# Surrogate-model predictions for real and hypothetical materials (not simulated directly)

calcium orthostannate (space group Pbam), point defect Sn_i
functional: ML-HSE06
remark: further charges may be stable
(0/+1) CTL above the VBM: 3.54 eV

RbGaSe3 (space group P21/c), point defect F_Se
functional: ML-HSE06
remark: further charges may be stable
(0/+1) CTL above the VBM: 1.02 eV

C20H18O2 (space group P-1), point defect H_C
functional: ML-r2SCAN with HSE06 band edges
remark: further charges may be stable
(0/+1) CTL above the VBM: 0.84 eV

InB3O6 (space group C2), point defect O_i
functional: ML-r2SCAN with HSE06 band edges
remark: further charges may be stable
(0/+1) CTL above the VBM: 1.06 eV

MgZnSe2 (space group P3m1), point defect Sc_Mg
functional: ML-r2SCAN+rVV10 with HSE06 band edges
remark: further charges may be stable
(0/+1) CTL above the VBM: 2.62 eV

Rh2O3 (space group Pbcn), F on O's site
functional: ML-HSE06
remark: further charges may be stable
(0/+1) CTL above the VBM: 2.03 eV

silicon disulfide (space group P21/c), point defect Cu_Si
functional: ML-r2SCAN+rVV10 with HSE06 band edges
remark: further charges may be stable
(0/+1) CTL above the VBM: 0.69 eV

BaMgBiF (space group P4/nmm), point defect Fe_Mg
functional: ML-HSE06
remark: further charges may be stable
(0/+1) CTL above the VBM: 0.20 eV

barium diselenide (space group C2/c), point defect Br_Se
functional: ML-r2SCAN+rVV10 with HSE06 band edges
remark: further charges may be stable
(0/+1) CTL above the VBM: 0.79 eV

MgZn3S4 (space group P-43m), point defect Zn_S
functional: ML-HSE06
remark: further charges may be stable
(0/+1) CTL above the VBM: 2.24 eV

Zr3Sn10SO28 (space group P-1), point defect Nb_Zr
functional: ML-DD-RSH-CAM
remark: further charges may be stable
(0/+1) CTL above the VBM: 3.26 eV

Cd3Se2S (space group Cc), point defect Li_Cd
functional: ML-HSE06
remark: further charges may be stable
(0/+1) CTL above the VBM: 0.01 eV

CaMg14ZnO16 (space group Pmmm), point defect Ca_Mg
functional: ML-r2SCAN with HSE06 band edges
remark: further charges may be stable
(0/+1) CTL above the VBM: 0.45 eV

Cd(HF2)2 (space group Fddd), point defect Cd_H
functional: ML-r2SCAN with HSE06 band edges
remark: further charges may be stable
(0/+1) CTL above the VBM: 5.47 eV

AlGeP (space group P3m1), point defect V_Al
functional: ML-r2SCAN with HSE06 band edges
remark: further charges may be stable
(0/+1) CTL above the VBM: 0.40 eV

HgZnAs4 (space group Pc), As vacancy
functional: ML-HSE06
remark: further charges may be stable
(0/+1) CTL above the VBM: 0.46 eV